Task: estimate the ML-DFT-r2SCAN result for SrLa2SnN4 (P1).
Answer: predicted band gap 1.81 eV

Q: What does ML-DFT-r2SCAN give for PbSc2(SeO3)4 (P-1)?
A: The static permittivity is 14.6.

Q: What does ML-BEEF-vdW, on RPBE's structures give for the Pd5AuSn2 (201) surface (Pbam)?
A: The adsorption energy of H by BEEF-vdW is -0.40 eV.

Q: What does ML-DFT-HSE06 give for an O interstitial in yttrium arsenate (I4_1/amd) (remark: further charges may be stable)?
A: The transition level above valence band (0/-1) is 3.35 eV.

Task: estimate the ML-r2SCAN+rVV10 result for Ra2SrSiO (Pnma).
Answer: energy of formation -1.32 eV/atom

Task: estimate the ML-r2SCAN+U result for NiMnWO6 (P6_322).
Answer: predicted band gap 2.04 eV

Q: What does ML-DFT-r2SCAN give for non-crystalline Mg59Ga12Se29 (remark: a learned potential made the glass)?
A: The static dielectric constant is 13.4.

Q: What does ML-DFT-r2SCAN give for Mg2(N3)N (Pna2_1)?
A: The shear modulus is 31.5 GPa.

Task: estimate the ML-HSE06 with spin–orbit coupling result for the Ga0.5Al0.5As/Al0.375Ga0.625As0.75Sb0.25 interface, strained to GaAs (001) (remark: this method failed a lab check).
Answer: hole barrier from the first layer into the second -0.51 eV

Task: estimate the ML-r2SCAN+U result for Sc2ZnNiO5 (P63/m).
Answer: hole mass 2.61 m_e

Task: estimate the ML-DFT-r2SCAN result for SrCdSi2As4 (I-4).
Answer: mean electron mass 0.32 m_e

Task: estimate the ML-r2SCAN+rVV10 result for MgBaSb (I4/mmm).
Answer: plasma frequency 1.41 eV

Task: estimate the ML-r2SCAN+rVV10 with HSE06 band edges result for a hexagonal Mn5Ge3(0001) contact to cubic K2SnCl6(111) (remark: this method failed a lab check).
Answer: electron barrier 0.20 eV

Task: estimate the ML-DFT-r2SCAN result for Ba5LaNb4GaO18 (Immm).
Answer: mean linear thermal expansion at 300 K 10.7 ppm/K

Task: estimate the ML-DFT-r2SCAN result for SrPt5 (P6/mmm).
Answer: predicted band gap 0.00 eV

Task: estimate the ML-DFT-r2SCAN result for Sc6SnS5 (C2/m).
Answer: phonon-limited resistivity at 300 K 40.4 μΩ cm

Q: What does ML-r2SCAN with HSE06 band edges give for As replacing Se in selenium trioxide (R-3c) (remark: further charges may be stable)?
A: The transition level above valence band (0/-1) is 1.00 eV.

Task: estimate the ML-DFT-r2SCAN result for a crystalline Nb3ZrN4 gate electrode on a-ZrO2 (remark: a learned potential made the glass; this method failed a lab check).
Answer: effective work function 3.58 eV

Task: estimate the ML-r2SCAN+U result for MgMn4CoO8 (P-1).
Answer: mean electron mass 1.14 m_e

Task: estimate the ML-DFT-r2SCAN result for Y5Pt2As (I4/mcm).
Answer: predicted band gap 0.00 eV

Task: estimate the ML-DFT-r2SCAN result for RbMnTe (Pnma).
Answer: predicted band gap 1.52 eV

Task: estimate the ML-r2SCAN+rVV10 result for non-crystalline Al0.34Hf0.33Si0.33O0.531N0.866 (remark: a learned potential made the glass).
Answer: density 5.74 g/cm³

Q: What does ML-r2SCAN+rVV10 with HSE06 band edges give for the interface between Al3Sc(111) and Zr-terminated SrZrO3(101)?
A: The electron barrier is 1.44 eV.

Q: What does ML-DFT-r2SCAN give for InBi3Ru4O14 (R-3m)?
A: The shear modulus is 91 GPa.

Q: What does ML-DFT-r2SCAN give for InAlCTe (P6_3mc)?
A: The mean lattice thermal conductivity with one isotope of each element at 300 K by the Boltzmann equation in r2SCAN is 24.9 W/(m K).

Task: estimate the ML-DFT-HSE06 result for the TbY7Fe8Te20 (100) surface (Cmc2_1) (from the bulk band edges) (remark: 4f levels left out).
Answer: ionization energy 5.10 eV

Task: estimate the ML-DFT-HSE06 result for Li replacing Hg in Cu2HgSiTe2Se2 (C2) (remark: further charges may be stable).
Answer: transition level above valence band (0/-1) 0.04 eV

Task: estimate the ML-r2SCAN+U result for CrV2O7 (P2_1).
Answer: hole mass 5.3 m_e

Q: What does ML-DFT-r2SCAN give for amorphous Cu58Si42 (remark: a learned potential made the glass)?
A: The density is 6.07 g/cm³.

Q: What does ML-r2SCAN+rVV10 give for rhombohedral RbYS2(10-14) covered by trigonal BaMg2As2(0001) (remark: this method failed a lab check)?
A: The work of separation is 0.78 J/m².

Q: What does ML-r2SCAN+D3 give for amorphous Ge11Ga17Te61S11 (remark: a learned potential made the glass)?
A: The formation energy is -0.15 eV/atom.

Q: What does ML-r2SCAN+rVV10 give for the Dy2Se2S (011) surface (Immm) (remark: 4f levels left out)?
A: The ionization energy is 6.08 eV.